Machine-learning estimates, not calculations

At the surrogate HSE06 level, Mg substituting for Si and substitutional Sr on the Si site on neighbouring sites in α-quartz SiO2 shows a complex binding energy, Mg_Si(-1) + Sr_Si(-1) → Mg_Si–Sr_Si(-2) of 1.74 eV.
At the estimated HSE06 level, interstitial C beside Y substituting for Si in zircon (ZrSiO4) shows a pair binding energy at total charge +1 of 1.49 eV.
At the surrogate HSE06 level, a complex of the La-on-Ti substitution and La on the Ti sublattice at nearest-neighbour separation in rutile TiO2 shows a binding energy in the neutral charge state of 0.35 eV.
At the ML-HSE06 level, a fluorine atom at an interstitial site next to a potassium interstitial in polar orthorhombic HfO2 (space group Pca21) shows a charge-conserving binding energy for F_i(-1) + K_i(-1) → F_i–K_i(-2) of 0.42 eV.
According to ML-HSE06, the Li_Ga substitutional defect as a nearest neighbour of Be at an interstitial site in zinc-blende GaAs (space group F-43m) has a neutral complex dissociation energy of 3.76 eV.
According to ML-predicted HSE06, an As atom occupying a C site next to a N_i interstitial in C (space group Fd-3m) has a binding energy for E_F pinned at the conduction band's bottom of 1.32 eV.
At the ML-estimated HSE06 level, the Al_Si-Cu_i complex in orthorhombic Si2N2O shows a Fermi-level-dependent binding energy at the valence band's top of 0.95 eV.
According to estimated HSE06, a complex of S substituting for N and an extra, interstitial Cl atom in wurtzite GaN (space group P63mc) has a binding energy (Fermi level at the valence band's top) of -0.6 eV.
At the ML-HSE06 level, the Pt_Si-Co_i pair in silicon shows a binding energy (positive if they attract) (Pt_Si(-1) + Co_i(+1) → Pt_Si–Co_i(0)) of 0.99 eV.
According to ML-estimated HSE06, interstitial C next to interstitial F in 2H-WS2 (space group P63/mmc) has an energy released by the reaction C_i(0) + F_i(-1) → C_i–F_i(-1) of 0.7 eV.
At the surrogate HSE06 level, the first-neighbour pair formed by a single Si atom replacing C and Au substituting for Si in 4H-SiC shows a pair binding energy (Au_Si(-2) + Si_C(0) → Au_Si–Si_C(-2)) of 0.96 eV.
At the ML-HSE06 level, Fe on Ti's site next to Se on O's site in tetragonal SrTiO3 shows a binding energy (positive if they attract) (Fe_Ti(-1) + Se_O(0) → Fe_Ti–Se_O(-1)) of 0.19 eV.
According to ML-HSE06, Hf on Ga's site next to Sb on Ga's site in β-Ga2O3 (space group C2/m) has an energy lowering upon pairing, Hf_Ga(+1) + Sb_Ga(0) → Hf_Ga–Sb_Ga(+1) of 0.16 eV.
At the ML-HSE06 level, a nearest-neighbor pair of Si replacing a B atom and a C atom occupying a N site in hexagonal BN shows a pair binding energy at total charge -2 of -0.38 eV.
At the estimated HSE06 level, a silicon vacancy beside manganese replacing a silicon atom in HfSiO4 (space group I41/amd) shows a binding energy (positive if they attract) (Mn_Si(0) + v_Si(-4) → Mn_Si–v_Si(-4)) of 0.49 eV.
According to ML-HSE06, interstitial F next to interstitial Li in bixbyite In2O3 has a binding energy at E_F = the host's own trapped hole's level of 0.13 eV.
At the surrogate HSE06 level, an extra, interstitial Na atom beside a Be_Cu substitution in cuprite Cu2O shows a binding energy, neutral complex from neutral partners of 0.14 eV.
At the ML-estimated HSE06 level, the C_i-H_i pair in cubic Y2O3 (space group Ia-3) shows a defect-pair binding energy for C_i(0) + H_i(+1) → C_i–H_i(+1) of 0.84 eV.
At the ML-predicted HSE06 level, Si on Al's site next to W on Al's site in wurtzite AlN shows a binding energy for Si_Al(+1) + W_Al(-2) → Si_Al–W_Al(-1) of 1.27 eV.
At the ML-predicted HSE06 level, a Cl_Ge substitution paired with an extra, interstitial O atom in germanium shows a binding energy (positive if they attract) (Fermi level at mid-gap) of 0.81 eV.
According to ML-HSE06, yttrium replacing a zirconium atom beside substitutional magnesium on the zirconium sublattice in monoclinic ZrO2 (space group P21/c) has a binding energy (positive if they attract) (Mg_Zr(+1) + Y_Zr(0) → Mg_Zr–Y_Zr(+1)) of 0.9 eV.
At the surrogate HSE06 level, the Li_Al-Re_Al pair in theta-Al2O3 shows a binding energy (positive if they attract) (Li_Al(-2) + Re_Al(+1) → Li_Al–Re_Al(-1)) of 1.23 eV.
According to surrogate HSE06, La on Hf's site next to interstitial C in Hf0.5Zr0.5O2 in hafnia's polar orthorhombic form, with Hf and Zr in alternate (001) planes has a binding energy, neutral complex from neutral partners of 2.96 eV.
At the ML-estimated HSE06 level, the Cu_i defect next to the Si_Mo substitutional defect in 2H-MoS2 shows a binding energy (positive if they attract) (Fermi level at the conduction band's bottom) of 1.23 eV.